ML estimates (not calculations):

Within ML-r2SCAN+rVV10, a two-layer VRhTe₄ slab (remark: this method failed a lab check) is found to have an interfacial work of separation of 0.417 J/m². Within ML-r2SCAN+rVV10, a two-layer BaI₂ slab (remark: this method failed a lab check) is found to have an interfacial work of separation of 0.228 J/m². bilayer TaHf2Te3 was studied in ML-r2SCAN+rVV10 (remark: this method failed a lab check), where its interfacial work of separation equals 0.426 J/m². bilayer LaAgP2Se6 was studied in ML-r2SCAN+rVV10 (remark: this method failed a lab check), where its interfacial work of separation equals 0.261 J/m².